Estimates, from a fitted model

For each compound: ML-estimated Poissons ratio; ML-estimated formation enthalpy per atom [eV/atom]; ML-estimated bulk modulus [GPa]; ML-estimated Debye temperature [kelvin]
Tm₂FeNiSb₂ is 0.28, -0.75, 96, 260
Sm2SrFe2O7 is 0.30, -2.90, 159, 450
Mg2HfCs2O5 is 0.28, -2.90, 76, 330
InSb₀.₉₂P₀.₀₈ is 0.30, -0.16, 49.3, 210
Si0.75Ge0.25O2 [P3121] is 0.15, -2.85, 43.1, 500
Cd₅Co₂Ge₇ is 0.30, -0.04, 86, 270
ScVFe₂Sb₂ [No. 31] is 0.27, -0.43, 103, 310
ordered CoGa₀.₈In₀.₂ is 0.31, -0.25, 166, 400
K₂SnS₄Hg is 0.28, -0.89, 22.1, 180
MnCdInAgSe5 is 0.34, -0.56, 39.4, 170
Ta₃Ge is 0.33, -0.24, 200, 260
CuH₆IN₂ is 0.32, -0.31, 17.3, 230
PAgSe₂O₇ is 0.26, -1.28, 41.3, 300
Ti₀.₈Cu₀.₂Hf₀.₃₃F₀.₅₈ is 0.28, -1.63, 132, 360
NiSnRh is 0.34, -0.37, 176, 300
Y₀.₉₄Ca₀.₀₆CrO₃ is 0.27, -3.21, 202, 610